Surrogate-model predictions

Q: What does estimated HSE06 give for the boron-scandium pair (B_Zr–Sc_Zr) in monoclinic ZrO2 (remark: shallow levels aren't counted)?
A: The transition level above valence band (+1/0) is 0.75 eV.

Q: What does surrogate HSE06 give for the sodium-nickel pair (Na_Al–Ni_i) in α-Al2O3 (remark: shallow levels aren't counted)?
A: The transition level above valence band (+2/+1) is 0.77 eV.

Q: What does ML-estimated HSE06 give for the carbon-scandium pair (C_Si–Sc_C) in 4H-SiC (remark: shallow levels aren't counted)?
A: The transition level above valence band (0/-1) is 2.01 eV.

Q: What does ML-estimated HSE06 give for the tantalum-carbon pair (Ta_Si–C_i) in tetragonal O4 Si1 Zr1 (space group I41/amd) (remark: shallow levels aren't counted)?
A: The transition level above valence band (-2/-3) is 6.23 eV.

Q: What does ML-predicted HSE06 give for the copper-nickel pair (Cu_i–Ni_i) in baddeleyite-type HfO2 (remark: shallow levels aren't counted)?
A: The transition level above valence band (+3/+2) is 2.2 eV.

Q: What does surrogate HSE06 give for the niobium-zinc pair (Nb_Zn–Zn_i) in wurtzite ZnO (remark: shallow levels aren't counted)?
A: The transition level above valence band (+3/+2) is 1.95 eV.

Task: estimate the ML-HSE06 result for the fluorine-chromium pair (F_Ge–Cr_i) in diamond-cubic Ge (remark: shallow levels aren't counted).
Answer: transition level above valence band (+1/0) 0.45 eV

Task: estimate the estimated HSE06 result for Sn on C's site next to interstitial K in C (space group Fd-3m) (remark: shallow levels aren't counted).
Answer: transition level above valence band (+1/-1) 5.12 eV